Compound & Space group & System & Theory & Remark & Result \\
\hline
SrZrO3 (strontium zirconate) & R-3c, #167 & native Sr interstitial, in the growth that favours it most & ML-r2SCAN with HSE06 band edges & further charges may be stable & ΔH_f (E_F = E_VBM + E_g/2) 2.2 eV \\
Cu2O8Ti3 & C2/m, #12 & (010) surface plane, from the bulk band edges & ML-DFT-r2SCAN & - & ionization energy 6.7 eV \\
melt-quenched amorphous Te–Nb–O (26.5 at.% Te, 5.8 at.% Nb and 67.6 at.% O) & - & - & ML-r2SCAN+rVV10 & a learned potential made the glass & density ρ 5.4 g/cm3 \\
CrB2 on GaN(000-1) & - & - & ML-DFT-r2SCAN & - & interface energy per unit area 2.1 J m-2 \\
C2H16N2Na4O16As4Sr & P-1, #2 & - & ML-r2SCAN+rVV10 & - & estimated E_g 4.8 eV \\
amorphous Al49Mg35Zn10Nb6 oxide & - & - & ML-r2SCAN+rVV10 & a learned potential made the glass & ΔE_form -3.0 eV atom⁻¹ \\
MnPaSe3 & Cmcm & neutral Se vacancy, Se-rich & ML-r2SCAN+rVV10 & - & formation energy E_f 3.4 eV \\
MgN3Nb2 & P6_322, #182 & - & ML-DFT-r2SCAN & - & plasma frequency 1.7 eV \\
platinum(111) coating on rock salt-structured sodium chloride (110) & - & - & ML-r2SCAN+rVV10 with HSE06 band edges & - & barrier height Φ_Bn 3.5 eV \\
Ba3Ge4Ir4 & I-43m, #217 & - & ML-DFT-r2SCAN & - & electrical resistivity at 300 K 110 μΩ cm \\
a-SiO2/(Lu,V)O_x/a-HfO2 (Lu:V = 75:25 in the interlayer) & - & - & ML-DFT-r2SCAN & a learned potential made the glass; this method failed a lab check; the HfO2 is largely crystalline & threshold voltage shift -0.17 V \\
melt-quenched amorphous Si–Al–Mg–O (17.6 at.% Si, 12.2 at.% Al, 8.4 at.% Mg and 61.8 at.% O) & - & - & an ML model of a learned potential & - & density ρ 2.5 g/cm3 \\
Ga4O7Sn & Pmn2_1, #31 & Ca-on-Sn substitution & ML-DD-RSH-CAM & further charges may be stable & (1−/0) defect level above the top of the valence band 4.8 eV \\
melt-quenched amorphous La–Si–Y–O–N (18.4 at.% La, 17.6 at.% Si, 4.9 at.% Y, 37.3 at.% O and 21.9 at.% N) & - & - & ML-DFT-r2SCAN & a learned potential made the glass & estimated bandgap energy with band tails included 3.0 eV \\
Ta3ZnMo & Cmcm & (010) surface & ML-DFT-r2SCAN & - & surface energy per unit area 2.3 J m-2 \\
CaMg4O22SnTi8 & P4/mmm, #123 & - & ML-DFT-r2SCAN & - & average electron effective mass 2.3 m_0 \\